Surrogate-model predictions

{"formula": "tetragonal zirconium dioxide", "sg": "P42/nmc, tetragonal", "case": "diffusion of oxygen-site arsenic via oxygen vacancies, q = -1", "xc": "ML-estimated r2SCAN", "migration barrier [eV]": 2.86}
{"formula": "4H-silicon carbide", "sg": "P63mc, hexagonal", "case": "diffusion of silicon-site sulfur via silicon vacancies, q = +2", "xc": "ML-predicted HSE06", "migration barrier [eV]": 6.31}
{"formula": "polar orthorhombic hafnia", "sg": "Pca21, orthorhombic", "case": "interstitial indium (In_i) diffusion, q = +1", "xc": "surrogate r2SCAN", "migration barrier [eV]": 1.7}
{"formula": "orthorhombic disilicon dinitride oxide", "sg": "Cmc21, orthorhombic", "case": "diffusion of nitrogen-site chlorine via nitrogen vacancies, q = +1", "xc": "surrogate r2SCAN", "migration barrier [eV]": 4.72}